{"compound": "tetragonal Am8Bi3O8Te", "space_group": "P4/mmm", "method": "ML-DFT-r2SCAN", "Young's modulus [GPa]": 84}
{"compound": "YRh2GaGe", "space_group": "I4mm", "method": "ML-DFT-r2SCAN", "Young's modulus [GPa]": 178}
{"compound": "tetragonal Ag2CdGeSe4", "space_group": "I-4", "method": "ML-DFT-r2SCAN", "Young's modulus [GPa]": 34.5}
{"compound": "SnF4", "space_group": "Cmmm", "method": "ML-r2SCAN+rVV10", "Young's modulus [GPa]": 72}